Surrogate-model predictions

* P6_3/mcm Sc5Si3(10-10)/R-3 Pd20Te7(01-12) junction: ML-predicted r2SCAN+rVV10 separation work 3.45 J m-2
* Fm-3m iridium(100)/Im-3 iridium triphosphide (110) junction: ML-predicted r2SCAN+rVV10 (remark: this method failed a lab check: work of separation) separation work 4.32 J m-2
* P6/mmm LaCu2(10-10)/P4_2/mnm molybdenum dioxide (100) junction: ML-predicted r2SCAN+rVV10 separation work 2.42 J m-2
* Fm-3m Al(110) on Im-3m W(110): ML-predicted r2SCAN+rVV10 separation work 4.19 J m-2
* I4_1/amd dimolybdenum nitride (101)/Fd-3m LaNi2(110) junction: ML-predicted r2SCAN+rVV10 separation work 3.52 J m-2
* P4/mmm NbIr(100) on P4/nmm ThOS(001): ML-predicted r2SCAN+rVV10 (remark: this method failed a lab check: work of separation) separation work 2.3 J m-2
* Pm-3m TmIn3(100)/P6_3/mmc Ti2GaN(10-11) junction: ML-predicted r2SCAN+rVV10 separation work 2.24 J m-2
* Pm-3m rubidium germanium iodide (100)/R-3m LaCuO2(01-12) junction: ML-predicted r2SCAN+rVV10 separation work 0.43 J m-2
* Fm-3m zirconium carbide (100)/P6/mmm zirconium diboride (10-11) junction: ML-predicted r2SCAN+rVV10 separation work 2.75 J m-2
* P63/mmc Dy(0001) on Pbcn Mo2C(010): ML-predicted r2SCAN+rVV10 separation work 3.97 J m-2
* I4/mmm tungsten disilicide (001)/Pm-3n niobium-tin(110) junction: ML-predicted r2SCAN+rVV10 separation work 4.96 J m-2
* Ta(110) on ZrC(001) (rock salt structure): ML-predicted r2SCAN+rVV10 (remark: this method has passed no lab check, and failed one on pairs that react) ideal work of separation (W_sep) 3.53 J m-2